Estimates, from a fitted model

Columns: ML-estimated hardness [gigapascals]; ML-estimated volume per atom [Å³]; ML-estimated formation enthalpy [eV/atom]; ML-estimated bulk modulus [GPa]; ML-estimated thermal conductivity [W/mK]
Hf₀.₀₂Fe₀.₉₈C, 14.9 8.53 0.06 227 18.3
As3S2, 0.72 25.6 -0.14 11.3 1.84
Hg₂Ti₃, 2.04 18.29 -0.16 112 16.2
GeMn₅Rh₂, 5.7 13.72 -0.33 118 8.1
CO₃Ti, 5.4 11.13 -2.3 65 6.2
orthorhombic Ba₂CoO₃ (Immm), 4.88 17.66 -2.4 80 1.64